Wherever a method is named below, the value is a machine-learned estimate of what it would give, not a calculation or measurement. Some random noise has been added.

With ML-HSE06, the defect-pair binding energy (all species neutral, positive for attraction) for Re occupying one Si site and an interstitial Sc atom on neighbouring sites in SiGe (F-43m) is 2.0 eV.
Estimated pair dissociation energy (energy needed to split the neutral pair into isolated neutral defects) for substitutional Bi next to Mn at an interstitial site in Si (ML-HSE06): 0.5 eV.
We consider SiGe (F-43m) containing one Hf atom in an interstitial position and a single Fe atom replacing Si as nearest neighbours, for which the ML-HSE06 complex binding energy (sum of the two neutral formation energies minus that of the neutral pair) is about 2.7 eV.
The table lists the ML-HSE06 interstitial-to-cluster binding energy for the dopant-decorated vacancy C4V in Ge (Fd-3m) after capturing the Nb_i defect (remark: all defects neutral) as 5.27 eV.
With exchange and correlation described by ML-HSE06, the interstitial-to-cluster binding energy for a single Cr interstitial attached to a vacancy whose nearest neighbours include two B in Ge (Fd-3m) (remark: all defects neutral) is 4.03 eV.
Based on ML-HSE06, the total binding energy (energy released on assembling the neutral cluster from isolated neutral defects) for the vacancy-centred C2V cluster in germanium is estimated at 0.29 eV.
At the ML-HSE06 level, the binding energy (cost of moving the two defects far apart, all species neutral) for a single Fe interstitial next to Nb on the Ge sublattice in Ge (Fd-3m) is 1.7 eV.
For a system consisting of a vacant site bordered by one In in substitutional positions in Si with Al at an interstitial site attached, the ML-HSE06 trapping energy (energy released when the neutral cluster binds one more neutral interstitial) is 4.2 eV.
For La occupying one Ge site directly beside O occupying one Ge site in SiGe (F-43m), ML-HSE06 gives the binding energy (energy released when two neutral defects form a neutral pair) as about 3.2 eV.
Property: binding energy; system: a pair of adjacent defects in SiGe, ordered as zinc blende (the real alloy is random) comprising interstitial Al and a single Zn atom replacing Ge (remark: all defects neutral); ML-HSE06 value: 2.40 eV.
